crystal & space group & case & theory & remark & result \\
\hline
In$_{0.3125}$Al$_{0.6875}$As$_{0.6875}$P$_{0.3125}$/ZnSTe (Te content 50%) heterostructure (substrate: InP(001)) & - & - & ML-HSE06+SOC & this method failed a lab check & valence band offset ΔE$_{v}$ (positive if lower in ZnS$_{0.5}$Te$_{0.5}$) 0.1 eV \\
amorphous Sn57Ga31Hf12 oxide & - & - & ML-r2SCAN+rVV10 & a learned potential made the glass & formation energy E$_{f}$ -2.1 eV atom⁻¹ \\
GaSb/Zn0.5Cd0.1875Mg0.3125Te on In0.375Al0.625As(001) & - & - & ML-HSE06+SOC & this method failed a lab check & valence band offset ΔE$_{v}$ (positive if lower in Zn$_{0.5}$Cd$_{0.1875}$Mg$_{0.3125}$Te) 1.0 eV \\
C30H40S2 & P-1 & (201) surface, from the bulk band edges & ML-HSE06 & - & ionization potential (IP) 5.2 eV \\
Ca$_{2}$La$_{9}$Zn$_{3}$Cu$_{5}$Au$_{5}$ & P1 & - & ML-r2SCAN & - & bare plasma frequency ω$_{pl}$ 2.2 eV \\
ZrTi$_{3}$V$_{3}$Pt & Pmmn & - & ML-r2SCAN & - & bare plasma frequency ω$_{pl}$ 2.3 eV \\
Ti$_{3}$Co$_{4}$Zn$_{2}$ & P$\bar{3}$m1 & - & ML-r2SCAN & - & heat of formation -0.3 eV atom⁻¹ \\
AgGaTeS & I212121 & at 300 K & ML-r2SCAN & - & isotopically pure κ$_{ph}$ 0.6 W/mK \\